Task: estimate the ML-r2SCAN meta-GGA result for Cu3O10Zr5 (No. 12).
Answer: modulus of rigidity 51 GPa

Task: estimate the ML-HSE06 with spin–orbit coupling result for a GaAsSb (Sb fraction 0.125)/Al0.625Ga0.375As0.75Sb0.25 heterostructure, (001) orientation, at the in-plane lattice constant of AlP0.5Sb0.5 (remark: this method failed a lab check).
Answer: VBO (GaAs0.875Sb0.125 − Al0.625Ga0.375As0.75Sb0.25) 0.25 eV

Q: What does ML-r2SCAN+U give for ZnMnO3 (R-3) (at 300 K)?
A: The isotopically pure lattice thermal conductivity is 10.3 W/(m K).

Q: What does ML-r2SCAN+rVV10 give for a film of CuPd(110) on tantalum carbide (001) (remark: this method failed a lab check)?
A: The W_sep is 2.87 J m-2.

Q: What does ML-r2SCAN+U and HSE06 give for O12P3W2 (No. 14)?
A: The static dielectric constant ε_0 is 8.4.

Q: What does ML-HSE06 with spin–orbit coupling give for InAs0.125P0.875/In0.6875Ga0.3125P on In0.5625Al0.4375As(110) (remark: this method failed a lab check)?
A: The VBO (InAs0.125P0.875 − In0.6875Ga0.3125P) is -0.02 eV.

Task: estimate the ML-HSE06 hybrid DFT result for Pb15RhSe32 (No. 79).
Answer: estimated VBM–CBM gap 0.00 eV

Task: estimate the ML-r2SCAN+rVV10 result for the (1 1 -2) facet of Cl7PrZr (No. 12) (remark: 4f levels left out).
Answer: valence band maximum below the vacuum level 8.03 eV

Q: What does ML-r2SCAN+rVV10 give for the (1 0 0) facet of AsMgS (No. 62)?
A: The valence band maximum below the vacuum level is 4.81 eV.

Q: What does ML-HSE06 hybrid DFT give for the C_N defect in Al3BH40C4N12 (No. 141) (remark: further charges may be stable)?
A: The acceptor ionization energy (0/-1) is 4.03 eV.

Q: What does ML-r2SCAN meta-GGA give for the (1 0 -1) facet of Ge8S8Se5Sn2Zn3 (No. 1)?
A: The valence band maximum below the vacuum level is 5.22 eV.

Task: estimate the ML-r2SCAN+rVV10 with HSE06 band edges result for germanium nitride (10-10) [P31c] with an antimony selenide (100) [Pnma] overlayer.
Answer: VBO (Sb2Se3 − Ge3N4) 0.75 eV

Q: What does ML-r2SCAN+rVV10 give for Sr3P2O8(0001) [R-3m]/zinc tungstate (010) [P2/c] (remark: this method failed a lab check)?
A: The W_sep is 0.63 J m-2.

Task: estimate the ML-HSE06 with spin–orbit coupling result for an AlAsSb (Sb fraction 0.875)/In0.125Al0.75Ga0.125As0.1875Sb0.8125 heterostructure, (001) orientation, at the in-plane lattice constant of InAs (remark: this method failed a lab check).
Answer: VBO (AlAs0.125Sb0.875 − In0.125Al0.75Ga0.125As0.1875Sb0.8125) -0.10 eV

Task: estimate the ML-HSE06 hybrid DFT result for Sc4BiSb2As (P2/m).
Answer: estimated VBM–CBM gap 0.00 eV

Q: What does an ML model of the study of a defect (r2SCAN, against HSE06's band edges, with one trapped carrier's self-interaction removed) give for the Mg_Al defect in Al2Sr2Te5 (No. 46) (remark: further charges may be stable)?
A: The E_form (mid-gap Fermi level, growth conditions favoring the defect) is -0.17 eV.

Task: estimate the ML-r2SCAN meta-GGA result for Au4Cu2Hf6Pt9Ti7 (No. 71).
Answer: E_form -0.85 eV atom⁻¹

Q: What does ML-HSE06 with spin–orbit coupling give for an AlAsP (P fraction 0.4375)/AlInSb (Al fraction 0.6875) heterostructure, (001) orientation, at the in-plane lattice constant of AlAs (remark: this method failed a lab check)?
A: The CBO (Al0.6875In0.3125Sb − AlAs0.5625P0.4375) is 0.07 eV.

Q: What does ML-r2SCAN+rVV10 give for Hg2Te (No. 156)?
A: The plasma frequency ω_p is 1.37 eV.

Q: What does ML-r2SCAN meta-GGA give for Al8P7Sb (No. 216)?
A: The E_form is -0.66 eV atom⁻¹.

Task: estimate the ML-r2SCAN with HSE06 band edges result for interstitial Lu in Lu6Tl5In5S12O12 (P1) (remark: further charges may be stable).
Answer: (+1/0) level relative to the valence band maximum 1.60 eV

Task: estimate the ML-HSE06 hybrid DFT result for the (2 1 -1) facet of As3Na3Sn (No. 14) (from the bulk band edges).
Answer: valence band maximum below the vacuum level 3.95 eV

Task: estimate the ML-r2SCAN meta-GGA result for Sr2GeO3 (Pnma).
Answer: hole effective mass 1.64 m0

Q: What does ML-r2SCAN meta-GGA give for NiO6TaV (No. 12)?
A: The estimated VBM–CBM gap is 1.69 eV.

Task: estimate the ML-HSE06 with spin–orbit coupling result for an InGaAs (In fraction 0.25)/InAlAs (In fraction 0.8125) heterostructure, (001) orientation, at the in-plane lattice constant of GaAs (remark: this method failed a lab check).
Answer: VBO (In0.25Ga0.75As − In0.8125Al0.1875As) -0.08 eV

Q: What does ML-DFT (PBEsol) give for RhY2 (No. 12)?
A: The intrinsic resistivity at 300 K is 63 μΩ·cm.

Task: estimate the ML-r2SCAN with HSE06 band edges result for Ti2Pd on top of N-terminated diamond(111) (remark: this method failed a lab check).
Answer: φ_Bn 1.99 eV

Task: estimate the ML-r2SCAN meta-GGA result for the (10-12) facet of Ga3LaO3 (No. 164).
Answer: work function Φ 3.52 eV

Q: What does ML-r2SCAN+U give for Ca8Co3MnO28Si8 (No. 81)?
A: The hole effective mass is 21.9 m0.

Task: estimate the ML-r2SCAN+rVV10 result for osmium diphosphide (101) [Pnnm]/boron carbide (010) [Cm] (remark: this method failed a lab check).
Answer: W_sep 3.58 J m-2

Task: estimate the ML-r2SCAN+rVV10 with HSE06 band edges result for hafnium ditelluride (0001) [P-3m1] deposited on silver zinc tin sulfide (001) [I-42m] (remark: this method failed a lab check).
Answer: φ_Bn 0.89 eV